{"compound": "a-La0.6Mg0.4O0.79N0.34 on InGaAs2", "method": "ML-r2SCAN with hybrid band edges", "remark": "a learned potential made the glass; this method failed a lab check", "conduction band offset (barrier for electrons) [eV]": 1.73}
{"compound": "a-In0.7Lu0.3O0.91N0.39 on Si", "method": "ML-r2SCAN with hybrid band edges", "remark": "a learned potential made the glass; this method failed a lab check", "conduction band offset (barrier for electrons) [eV]": -0.85}
{"compound": "a-Mg0.8Nb0.2O1.11N0.12 on InP", "method": "ML-r2SCAN with hybrid band edges", "remark": "a learned potential made the glass; this method failed a lab check", "conduction band offset (barrier for electrons) [eV]": 2.09}
{"compound": "amorphous Ga2Ca2O5 on monolayer MoS2", "method": "ML-r2SCAN with hybrid band edges", "remark": "a learned potential made the glass; this method failed a lab check", "conduction band offset (barrier for electrons) [eV]": 2.32}
{"compound": "a-LuNbO4 on GaN", "method": "ML-r2SCAN with hybrid band edges", "remark": "a learned potential made the glass; this method failed a lab check", "conduction band offset (barrier for electrons) [eV]": 1.07}
{"compound": "a-B0.9Tm0.1O1.5 on GaAs", "method": "ML-r2SCAN with hybrid band edges", "remark": "a learned potential made the glass; this method failed a lab check; 4f levels left out", "conduction band offset (barrier for electrons) [eV]": 3.93}
{"compound": "a-Zr0.9B0.1O1.95 on InAs", "method": "ML-r2SCAN with hybrid band edges", "remark": "a learned potential made the glass; this method failed a lab check", "conduction band offset (barrier for electrons) [eV]": 2.95}
{"compound": "a-BTbO3 on GaN", "method": "ML-r2SCAN with hybrid band edges", "remark": "a learned potential made the glass; this method failed a lab check; 4f levels left out", "conduction band offset (barrier for electrons) [eV]": 2.72}
{"compound": "a-Be0.6Ge0.4O1.2N0.13 on Ga2AsSb", "method": "ML-r2SCAN with hybrid band edges", "remark": "a learned potential made the glass; this method failed a lab check", "conduction band offset (barrier for electrons) [eV]": 1.85}
{"compound": "amorphous Ba0.7P0.3O1.45 on 4H-SiC", "method": "ML-r2SCAN with hybrid band edges", "remark": "a learned potential made the glass; this method failed a lab check", "conduction band offset (barrier for electrons) [eV]": 1.02}
{"compound": "a-Ta0.9Sr0.1O1.49N0.64 on GaN", "method": "ML-r2SCAN with hybrid band edges", "remark": "a learned potential made the glass; this method failed a lab check", "conduction band offset (barrier for electrons) [eV]": 0.77}
{"compound": "a-Al0.9Lu0.1O1.5 on 1L-MoSe2", "method": "ML-r2SCAN with hybrid band edges", "remark": "a learned potential made the glass; this method failed a lab check", "conduction band offset (barrier for electrons) [eV]": 1.84}
{"compound": "a-Hf0.7Ba0.3O1.7 on 1L-WSe2", "method": "ML-r2SCAN with hybrid band edges", "remark": "a learned potential made the glass; this method failed a lab check", "conduction band offset (barrier for electrons) [eV]": 2.56}
{"compound": "a-Zr0.9Ti0.1O2 on 4H-SiC", "method": "ML-r2SCAN with hybrid band edges", "remark": "a learned potential made the glass; this method failed a lab check", "conduction band offset (barrier for electrons) [eV]": 0.15}
{"compound": "a-Ba0.5La0.5O1.37Dy0.59 on 4H-SiC", "method": "ML-r2SCAN with hybrid band edges", "remark": "a learned potential made the glass; this method failed a lab check; 4f levels left out", "conduction band offset (barrier for electrons) [eV]": -0.35}
{"compound": "a-Si0.6Tb0.4O1.8 on GaN", "method": "ML-r2SCAN with hybrid band edges", "remark": "a learned potential made the glass; this method failed a lab check; 4f levels left out", "conduction band offset (barrier for electrons) [eV]": 3.05}
{"compound": "a-Zr0.8Al0.2O1.9 on 1L-WS2", "method": "ML-r2SCAN with hybrid band edges", "remark": "a learned potential made the glass; this method failed a lab check", "conduction band offset (barrier for electrons) [eV]": 1.54}
{"compound": "amorphous Zr0.8Al0.2O1.9 on Ge", "method": "ML-r2SCAN with hybrid band edges", "remark": "a learned potential made the glass; this method failed a lab check", "conduction band offset (barrier for electrons) [eV]": 2.29}
{"compound": "amorphous Lu0.6Ti0.4O1.7 on monolayer MoS2", "method": "ML-r2SCAN with hybrid band edges", "remark": "a learned potential made the glass; this method failed a lab check", "conduction band offset (barrier for electrons) [eV]": 2.24}
{"compound": "a-Be0.7Sr0.3O on InP", "method": "ML-r2SCAN with hybrid band edges", "remark": "a learned potential made the glass; this method failed a lab check", "conduction band offset (barrier for electrons) [eV]": 2.92}
{"compound": "amorphous Be1O0.61N0.26 on Ge", "method": "ML-r2SCAN with hybrid band edges", "remark": "a learned potential made the glass; this method failed a lab check", "conduction band offset (barrier for electrons) [eV]": 3.58}
{"compound": "a-Zn0.9Hf0.1O1.1 on Ge", "method": "ML-r2SCAN with hybrid band edges", "remark": "a learned potential made the glass; this method failed a lab check", "conduction band offset (barrier for electrons) [eV]": 0.36}
{"compound": "amorphous B2O3 on 4H-SiC", "method": "ML-r2SCAN with hybrid band edges", "remark": "a learned potential made the glass; this method failed a lab check", "conduction band offset (barrier for electrons) [eV]": 3.68}
{"compound": "a-Zr0.9Lu0.1O1.95 on GaN", "method": "ML-r2SCAN with hybrid band edges", "remark": "a learned potential made the glass; this method failed a lab check", "conduction band offset (barrier for electrons) [eV]": 1.33}
{"compound": "a-Dy0.6Ga0.4O1.5 on GaN", "method": "ML-r2SCAN with hybrid band edges", "remark": "a learned potential made the glass; this method failed a lab check; 4f levels left out", "conduction band offset (barrier for electrons) [eV]": 1.05}
{"compound": "a-Ti0.7Ta0.3O1.56N0.39 on Si", "method": "ML-r2SCAN with hybrid band edges", "remark": "a learned potential made the glass; this method failed a lab check", "conduction band offset (barrier for electrons) [eV]": -0.03}
{"compound": "a-Sc2Hf2O7 on 1L-MoS2", "method": "ML-r2SCAN with hybrid band edges", "remark": "a learned potential made the glass; this method failed a lab check", "conduction band offset (barrier for electrons) [eV]": 2.57}
{"compound": "a-Hf0.9Si0.1O1.71N0.19 on InSb", "method": "ML-r2SCAN with hybrid band edges", "remark": "a learned potential made the glass; this method failed a lab check", "conduction band offset (barrier for electrons) [eV]": 3.16}
{"compound": "a-La0.6Dy0.4O1.5 on 4H-SiC", "method": "ML-r2SCAN with hybrid band edges", "remark": "a learned potential made the glass; this method failed a lab check; 4f levels left out", "conduction band offset (barrier for electrons) [eV]": -0.06}
{"compound": "a-Ta2O5 on GaP", "method": "ML-r2SCAN with hybrid band edges", "remark": "a learned potential made the glass; this method failed a lab check", "conduction band offset (barrier for electrons) [eV]": 0.65}
{"compound": "amorphous Dy0.9Zr0.1O1.55 on monolayer MoTe2", "method": "ML-r2SCAN with hybrid band edges", "remark": "a learned potential made the glass; this method failed a lab check; 4f levels left out", "conduction band offset (barrier for electrons) [eV]": 2.71}
{"compound": "amorphous Zn0.9Al0.1O1.05 on InGaP2", "method": "ML-r2SCAN with hybrid band edges", "remark": "a learned potential made the glass; this method failed a lab check", "conduction band offset (barrier for electrons) [eV]": -0.31}